Sr3Ag7Sb4 [C2/m]; ML-r2SCAN+rVV10; bulk modulus K: 60 GPa
MgY$_{2}$Se$_{4}$ [R$\bar{3}$m, No. 166], (0001) face; ML-r2SCAN+rVV10; ionization potential: 6.88 eV
TiCo$_{4}$Al [F$\bar{4}$3m, No. 216], (110) face; ML-DFT (r2SCAN); work function φ: 4.39 eV
Ti$_{2}$AlSb$_{3}$ [P$\bar{4}$m2, No. 115], (201) face; an ML model of the study of adsorption in HSE06+D4 (starting from r2SCAN's structures); H adsorption energy (HSE06+D4): -0.54 eV
Li$_{5}$Nb$_{6}$O$_{18}$ [P1, No. 1], O$_{i}$; ML-r2SCAN with HSE06 band edges (remark: further charges may be stable); trap level E$_{t}$ − E$_{v}$ (+1/0): 1.41 eV
CaBeAl$_{4}$Ge$_{2}$N$_{8}$ [Imma, No. 74]; ML-DFT (r2SCAN) (remark: without LO-TO splitting); highest optical phonon frequency at Γ: 888 cm^-1
Y2O3 [Pnma], Mg on Y's site; ML-r2SCAN with HSE06 band edges (remark: further charges may be stable); trap level E$_{t}$ − E$_{v}$ (0/-1): 0.88 eV
Ca2Ti2Nb2IrO14 [Pnma]; ML-hybrid DFT (HSE06); predicted band gap E$_{g}$: 1.70 eV